ML-r2SCAN+rVV10 predicts that 1L MoS2 contacted by graphite has a unrelaxed work of separation of 0.34 J/m².
ML-r2SCAN predicts that amorphous SiO2/HfO2 with an oxide layer of 50% V and 50% P, at 3.6×10¹⁴ cations/cm² (remark: a learned potential made the glass; this method failed a lab check; the HfO2 is largely crystalline) has a threshold shift of -0.370 V.
ML-r2SCAN gives Li6OSe2 in P-3m1 a formation energy of -1.54 eV/atom.
ML-r2SCAN predicts that Pd2Ni5Hf in Cmce has a predicted band gap of 0.00 eV.
ML-r2SCAN+rVV10 predicts that LiRbBr2 in P4/nmm has a mean electron effective mass of 0.37 m_e.
ML-r2SCAN+rVV10 gives Rb2CsBAs2 in C2/c a shear modulus of 7.1 GPa.
ML-r2SCAN+rVV10 gives bilayer LiSbO2 (remark: this method failed a lab check) a work of separation of 0.275 J/m².
ML-HSE06 predicts that TbSi2Ir8Rh14 in R-3m (remark: 4f levels left out) has a predicted band gap of 0.00 eV.
ML-DD-RSH-CAM gives ScCuSrS3 in Cmcm a predicted band gap of 2.35 eV.
ML-LDA gives Co2Ir3 in P-3m1 a shear modulus of 184 GPa.
ML-r2SCAN predicts that the AlInF4 (100) surface in Pnma has an ionization energy of 5.50 eV.
ML-r2SCAN predicts that Sn2AuPdLa in P21/m has a bulk modulus of 96 GPa.
ML-r2SCAN+rVV10 with HSE06 band edges predicts that CuAu(101)/PbO(001) has an electron barrier of 0.88 eV.
ML-r2SCAN gives the Al2Lu3YTeC4 (111) surface in Cmcm a surface energy of 1.25 J/m2.
ML-r2SCAN+D3 gives Se0.46Te0.24As0.22Ga0.08 glass (remark: a learned potential made the glass) a predicted gap without tail states of 1.28 eV.
ML-r2SCAN predicts that a NbPt2/Ge(110) Schottky junction has an interface energy of 0.67 J/m².